# Predictions of a model fitted to DFT for known or invented materials (not first-principles results)

ML-r2SCAN+rVV10 run on film of Zr(0001) on CoSi(001) (remark: this method failed a lab check) finished: work of separation = 4.25 J m⁻²
ML-r2SCAN+rVV10 with HSE06 band edges run on film of Fe(110) on MgO(001) finished: Ec − EF at the interface = 3.21 eV
ML-r2SCAN+rVV10 run on WSi₂N₄ monolayer contacted by TiTe₂ finished: Wad (unrelaxed) = 0.28 J m⁻²
ML-r²SCAN run on (112̄2)-oriented hexagonal SrAlP surface (P6̄m2) finished: work function φ = 3.18 eV
ML-r2SCAN+rVV10 run on Na2B2S7 (C2/c), (100) surface finished: ionisation energy = 5.55 eV
ML-r²SCAN run on IrCo3 (Fm-3m), neutral Co vacancy, Co-rich finished: E_f = 1.35 eV
ML-r²SCAN run on (001)-oriented tetragonal Gd₃HfRh₄ surface (P4/nmm) finished: Ead of F using r²SCAN = -2.68 eV
ML-r2SCAN+rVV10 run on film of Ir(111) on Sr-terminated SrMoO₃(001) (remark: this method failed a lab check) finished: work of separation = 1.66 J m⁻²
ML-r2SCAN with HSE06 band edges run on monoclinic ordered SrSiAs₀.₅P₁.₅ (C2), Al at the Si position (remark: further charges may be stable) finished: (0/-) acceptor level above the valence band = 0.09 eV
ML-r2SCAN+rVV10 with HSE06 band edges run on monoclinic Sr₃Sn₂Se₅ (C2/m), missing Sr atom (remark: further charges may be stable) finished: (0/-) acceptor level above the valence band = 0.07 eV
ML-r2SCAN+rVV10 run on film of Pt(111) on TaSi₂(112̄1) (remark: this method failed a lab check) finished: work of separation = 4.80 J m⁻²
ML-HSE run on orthorhombic RbKS (Pnma), La at the K position (remark: further charges may be stable) finished: (+/0) donor level above the valence band = 3.35 eV